Estimates, from a fitted model

Table. ML-estimated formation enthalpy [eV atom⁻¹].
O16N7 = -0.07
LaHTe = -1.41
EuTi = 0.02
scandium sesquiselenide = -1.91
ZnPbBr6 = -0.84
BeSnI6 = -0.49
DyCd2 = -0.38
Ca4Mg6SiGe4 = -0.54
CaLaGaS4 = -1.90
YH2MoBr5 = -1.13
Ga4CO4 = -1.72
MnNa2O3 = -1.95
ScCoO3 = -2.59
GdTeBr = -1.82
YF0.087H2.813 = -0.73
H2PbO2 = -1.02